Estimated by a model fitted to DFT

According to ML-estimated r2SCAN+rVV10, a film of cubic YP(100) on hexagonal CuAlO2(10-10) (remark: this method failed a lab check: work of separation) has an ideal work of separation (W_sep) of 0.69 J/m2. At the ML-estimated r2SCAN+rVV10 level, Sn(100) on Nb2C(01−11) (anti-CdI2 structure) (remark: this method has passed no lab check, and failed one on pairs that react) shows a separation work of 2.27 J/m2. At the ML-estimated r2SCAN+rVV10 level, a film of rhombohedral Bi3Se4(0001) on β-PbF2(111) (remark: this method failed a lab check: work of separation) shows an ideal work of separation (W_sep) of 0.33 J/m2. According to ML-estimated r2SCAN+rVV10, a film of SiO2(110) [I-42d] on trigonal BaMg2P2(0001) has an ideal work of separation (W_sep) of 1.88 J/m2. According to ML-estimated r2SCAN+rVV10, a film of hexagonal Hf5Al3N(10-10) on hexagonal WS2(0001) (remark: this method failed a lab check: work of separation) has an ideal work of separation (W_sep) of 0.73 J/m2. According to ML-estimated r2SCAN+rVV10, a film of CsCl-type NdHg(111) on rhombohedral PdCoO2(0001) has an ideal work of separation (W_sep) of 4.04 J/m2. At the ML-estimated r2SCAN+rVV10 level, a film of C15 YRh2(111) on cubic Laves phase NdPt2(111) shows an ideal work of separation (W_sep) of 4.29 J/m2. At the ML-estimated r2SCAN+rVV10 level, a film of cubic LaH2(110) on half-Heusler NdPdBi(110) (remark: this method failed a lab check: work of separation) shows an ideal work of separation (W_sep) of 1.43 J/m2. According to ML-estimated r2SCAN+rVV10, Mg(0001) on NbO(110) (remark: this method has passed no lab check, and failed one on pairs that react) has a separation work of 1.99 J/m2. At the ML-estimated r2SCAN+rVV10 level, a film of monoclinic TaSb2(20-1) on L12 VRh3(100) shows an ideal work of separation (W_sep) of 3.22 J/m2. At the ML-estimated r2SCAN+rVV10 level, Be(0001) on BaO-terminated BaZrO3(001) (remark: this method failed a lab check: a work of adhesion's change between two substrates) shows a separation work of 0.88 J/m2. At the ML-estimated r2SCAN+rVV10 level, a film of cubic Laves phase HfMo2(100) on orthorhombic IrSi(011) shows an ideal work of separation (W_sep) of 4.56 J/m2. At the ML-estimated r2SCAN+rVV10 level, I4/mmm VNi3(101) on Pm-3m LaCd(110) shows an ideal work of separation (W_sep) of 3.52 J/m2. At the ML-estimated r2SCAN+rVV10 level, a film of orthorhombic SrSn(010) on tetragonal Mo5Ge3(110) shows an ideal work of separation (W_sep) of 1.35 J/m2. At the ML-estimated r2SCAN+rVV10 level, a film of chalcopyrite ZnSnSb2(110) on tetragonal CdZnTe2(100) [zincblende (110)] shows an ideal work of separation (W_sep) of 0.99 J/m2. At the ML-estimated r2SCAN+rVV10 level, Fm-3m VH2(110) on P4/mmm MnPt(001) shows an ideal work of separation (W_sep) of 3.42 J/m2. According to ML-estimated r2SCAN+rVV10, Al(001) on InTaO4(010) (wolframite structure) (remark: this method failed a lab check: a work of adhesion's change between two substrates) has a separation work of 1.68 J/m2. According to ML-estimated r2SCAN+rVV10, a film of tetragonal BaTiO3(100) on cubic CdTe(100) has an ideal work of separation (W_sep) of 0.58 J/m2. According to ML-estimated r2SCAN+rVV10, a film of hexagonal Sm(0001) on rhombohedral La4Ti3O12(0001) (remark: this method failed a lab check: work of separation) has an ideal work of separation (W_sep) of 1.76 J/m2. According to ML-estimated r2SCAN+rVV10, a film of trigonal HfTe2(0001) on cubic Mo3Si(110) has an ideal work of separation (W_sep) of 1.84 J/m2. At the ML-estimated r2SCAN+rVV10 level, a film of trigonal V6C5(0001) on fcc Pt(100) shows an ideal work of separation (W_sep) of 5.13 J/m2. According to ML-estimated r2SCAN+rVV10, a film of rhombohedral InSe(0001) on trigonal SrZn2P2(0001) has an ideal work of separation (W_sep) of 0.48 J/m2. According to ML-estimated r2SCAN+rVV10, a film of pyrite-type PdAs2(100) on tetragonal NaMgAs(001) (remark: this method failed a lab check: work of separation) has an ideal work of separation (W_sep) of 0.57 J/m2. According to ML-estimated r2SCAN+rVV10, Pm-3m CoGa(110) on Fm-3m Rb2SnCl6(110) (remark: this method failed a lab check: work of separation) has an ideal work of separation (W_sep) of 0.42 J/m2. According to ML-estimated r2SCAN+rVV10, a film of trigonal MgI2(0001) on monoclinic BiVO4(010) has an ideal work of separation (W_sep) of 0.25 J/m2. According to ML-estimated r2SCAN+rVV10, a film of bcc Li(111) on cubic Nb3Pt(111) has an ideal work of separation (W_sep) of 2.51 J/m2. At the ML-estimated r2SCAN+rVV10 level, P63/mmc Mg(10-10) on R-3m B6P(01-12) (remark: this method failed a lab check: work of separation) shows an ideal work of separation (W_sep) of 2.54 J/m2. According to ML-estimated r2SCAN+rVV10, Ru(0001) on CaTiO3(001) (remark: this method failed a lab check: a work of adhesion's change between two substrates) has a separation work of 1.31 J/m2. According to ML-estimated r2SCAN+rVV10, I4/m Nb21S8(100) on Pnma BaH2(001) (remark: this method failed a lab check: work of separation) has an ideal work of separation (W_sep) of 1.43 J/m2. At the ML-estimated r2SCAN+rVV10 level, a film of tetragonal MoO2(001) on hexagonal BaNiO3(11-20) (remark: this method failed a lab check: work of separation) shows an ideal work of separation (W_sep) of 2 J/m2. According to ML-estimated r2SCAN+rVV10, a film of orthorhombic ZrSi(010) on CsCl-type SmRh(110) has an ideal work of separation (W_sep) of 2.87 J/m2. At the ML-estimated r2SCAN+rVV10 level, a film of orthorhombic Co2Si(101) on orthorhombic Sn2S3(101) (remark: this method failed a lab check: work of separation) shows an ideal work of separation (W_sep) of 1.89 J/m2.